Estimates, from a fitted model

Typical value at room temperature, ML-estimated longitudinal wave velocity of As1 Co1 Ni1: 4.72 mm/μs